Estimates, from a fitted model

ML-estimated electrical resistivity [μΩ·cm]:
HoMo3Ga2 intermetallic | 96
Ce0.33La0.67 intermetallic | 99
Ba(CuP)2 | 56
Fe2.47Ni0.53P (iron nickel phosphide) | 178
Hf3Ga2 | 116
Ag2Mn3B2 (silver manganese boride) | 83
RhAu2 | 10.2
Ga3C | 41.2
TaTe2Ti2 (R-3m, no. 166) | 159
Ba3Yb5 intermetallic | 72
AgTe4Mn (P2/c, no. 13) | 256
BaFe intermetallic | 145
PrNi2B2N | 37.4
La2As (lanthanum arsenide) (I4/mmm, no. 139) | 217
BaGe2Pd2 | 67
Ni3O2 (nickel oxide) | 27.6
AlFe2Tb intermetallic (P6_3/mmc, no. 194) | 159
BaMn4Ag intermetallic | 202
VRhSi (vanadium rhodium silicide) | 217
La2C1.7962O0.7698 | 178
KRu2O6 (potassium ruthenium oxide) | 279
MnPt2 intermetallic | 15.5
K0.95Ni1.86Se1.95S0.05 | 294
EuCo2Ag10 | 18.1
Gd3Pt intermetallic | 201
HfZrNbNiC4 | 91
Ca3Sn13Pd4 | 47.4
Mn2SnC (manganese tin carbide) | 83
AlCo2Sb (aluminum cobalt antimonide) (Fm-3m, no. 225) | 51
NbSnPt intermetallic | 149
N2CeRu | 140
SmPtAl intermetallic | 71